crystal & symmetry & theory & remark & result \\
\hline
Cd₃MgS₄ & C2 & ML-DFT (r2SCAN) & - & bulk modulus 60 GPa \\
1L-MoSSe (Se side down) contacted by TiN(100) & - & ML-r²SCAN+rVV10 with HSE06 band edges & this method failed a lab check & n-type Schottky barrier 0.26 eV \\
Ba₀.₅Pb₀.₅Hf₀.₂₅Sn₀.₇₅O₃/Sr₀.₅Ba₀.₅HfO₃ interface on BiLuO₃(001) & - & an ML model of a dielectric-dependent hybrid + SOC & this method failed a lab check & conduction band offset (second layer relative to the first layer) 1.42 eV \\
non-crystalline bismuth lanthanum hafnium oxide (Bi₀.₅₁La₀.₃₄Hf₀.₁₅O₁.₅₇₅) & - & ML-r²SCAN+rVV10 & a learned potential made the glass & elastic modulus (E) 58 GPa \\